Calculated results with some random noise added

Compound & Case & Functional & Remark & Result \\
\hline
wurtzite GaN & nearest-neighbor pair of a Li_Ga substitution and Cd in place of one Ga atom & approximate HSE06 & - & depth of the -2/-3 level below the CBM 1.26 eV \\
monoclinic HfO2 & N_O-S_O complex & approximate HSE06 & N_O–S_O(+5) may not be converged; the host may rearrange around N_O–S_O(+3); a level of N_O–S_O may be missing & energy of the +5/+3 transition below the conduction band bottom 4.4 eV \\